ML-r2SCAN+rVV10 predicts that an iron(110)/B-type pentoxide-structured tantalum pentoxide (111) stack (remark: this method failed a lab check) has a W_sep of 1.63 J m⁻².

ML-r2SCAN+rVV10 predicts that a thallium(0001)/silicon carbide (110) (zinc blende type) stack (remark: this method failed a lab check) has a W_sep of 1.34 J m⁻².

ML-r2SCAN+rVV10 gives a tantalum(110)/C-terminated tungsten carbide-structured tungsten carbide (0001) stack (remark: this method failed a lab check) a W_sep of 6.59 J m⁻².

ML-r2SCAN+rVV10 predicts that a cadmium(0001)/fluorite-structured barium fluoride (110) stack (remark: this method failed a lab check) has a W_sep of 0.36 J m⁻².

ML-r2SCAN+rVV10 predicts that a lanthanum(111)/Al-terminated 211 MAX-structured Ti2AlC(0001) stack (remark: this method failed a lab check) has a W_sep of 2.34 J m⁻².

ML-r2SCAN+rVV10 predicts that an AgMg(110)/lithium metasilicate-structured lithium metasilicate (100) stack (remark: this method failed a lab check) has a W_sep of 0.47 J m⁻².

ML-r2SCAN+rVV10 predicts that a lead(111)/monoclinic tungsten trioxide-structured tungsten trioxide (001) stack (remark: this method failed a lab check) has a W_sep of 0.57 J m⁻².

ML-r2SCAN+rVV10 gives a chromium(110)/germanium dioxide (0001) (quartz type) stack (remark: this method failed a lab check) a W_sep of 1.75 J m⁻².

ML-r2SCAN+rVV10 gives a Pt3Sn(111)/Hf-terminated orthorhombic perovskite-structured strontium hafnate (101) stack (remark: this method failed a lab check) a W_sep of 1.37 J m⁻².

ML-r2SCAN+rVV10 predicts that CuPd(110) on BeAl2O4(101) (olivine structure) (remark: this method failed a lab check) has a W_sep of 1.28 J m⁻².

ML-r2SCAN+rVV10 predicts that a nickel monoaluminide (110)/B-terminated aluminium diboride-structured scandium diboride (11−21) stack (remark: this method failed a lab check) has a W_sep of 3.50 J m⁻².

ML-r2SCAN+rVV10 predicts that a tin(100)/B-terminated aluminium diboride-structured magnesium diboride (10−14) stack (remark: this method failed a lab check) has a W_sep of 1.30 J m⁻².

ML-r2SCAN+rVV10 predicts that an osmium(0001)/matlockite-structured lanthanum oxybromide (001) stack (remark: this method failed a lab check) has a W_sep of 0.48 J m⁻².

ML-r2SCAN+rVV10 gives an antimony(0001)/thortveitite-structured scandium disilicate (111) stack (remark: this method failed a lab check) a W_sep of 0.29 J m⁻².

ML-r2SCAN+rVV10 gives a lithium(110)/scheelite-structured lead tungstate (001) stack (remark: this method failed a lab check) a W_sep of 1.43 J m⁻².

ML-r2SCAN+rVV10 predicts that a gold(111)/β-NaFeO2-structured lithium gallate (010) stack (remark: this method failed a lab check) has a W_sep of 0.92 J m⁻².

ML-r2SCAN+rVV10 gives a CuZn(110)/C40-structured niobium disilicide (11−21) stack (remark: this method failed a lab check) a W_sep of 2.82 J m⁻².

ML-r2SCAN+rVV10 predicts that Cu(001) on Sn-ended SrSnO3(010) (orthorhombic perovskite structure) (remark: this method failed a lab check) has a W_sep of 1.74 J m⁻².

ML-r2SCAN+rVV10 gives a bismuth(0001)/Zr-terminated orthorhombic perovskite-structured strontium zirconate (101) stack (remark: this method failed a lab check) a W_sep of 0.43 J m⁻².

ML-r2SCAN+rVV10 predicts that Cu(001) on La2O3(0001) (A-type sesquioxide structure) (remark: this method failed a lab check) has a W_sep of 1.03 J m⁻².

ML-r2SCAN+rVV10 predicts that a lanthanum(001)/rhenium diboride-structured rhenium diboride (11−20) stack (remark: this method failed a lab check) has a W_sep of 3.69 J m⁻².

ML-r2SCAN+rVV10 predicts that a Pt3Sn(111)/fluorite-structured calcium fluoride (110) stack (remark: this method failed a lab check) has a W_sep of 0.57 J m⁻².

ML-r2SCAN+rVV10 gives a rhodium(001)/MnP-structured platinum silicide (011) stack (remark: this method failed a lab check) a W_sep of 4.19 J m⁻².

ML-r2SCAN+rVV10 predicts that a titanium aluminide (101)/rock salt-structured tantalum carbide (001) stack (remark: this method failed a lab check) has a W_sep of 2.80 J m⁻².

ML-r2SCAN+rVV10 gives a hafnium(0001)/titanium dioxide (110) (rutile type) stack (remark: this method failed a lab check) a W_sep of 3.35 J m⁻².

ML-r2SCAN+rVV10 gives Ni(111) on CaTiO3(100) (orthorhombic perovskite structure) (remark: this method failed a lab check) a W_sep of 1.28 J m⁻².

ML-r2SCAN+rVV10 gives a cadmium(0001)/fluorite-structured strontium fluoride (111) stack (remark: this method failed a lab check) a W_sep of 0.35 J m⁻².

ML-r2SCAN+rVV10 gives a cerium(111)/titanium disilicide (111) (C49 type) stack (remark: this method failed a lab check) a W_sep of 2.99 J m⁻².

ML-r2SCAN+rVV10 gives a gold(001)/K2NiF4-structured strontium orthotitanate (001) stack (remark: this method failed a lab check) a W_sep of 0.91 J m⁻².

ML-r2SCAN+rVV10 predicts that an osmium(0001)/rhombohedral oxyfluoride-structured yttrium oxyfluoride (0001) stack (remark: this method failed a lab check) has a W_sep of 0.56 J m⁻².

ML-r2SCAN+rVV10 predicts that a ruthenium aluminide (110)/orthorhombic perovskite-structured lanthanum scandate (100) stack (remark: this method failed a lab check) has a W_sep of 1.61 J m⁻².

ML-r2SCAN+rVV10 predicts that a silver(001)/scheelite-structured barium tungstate (001) stack (remark: this method failed a lab check) has a W_sep of 0.49 J m⁻².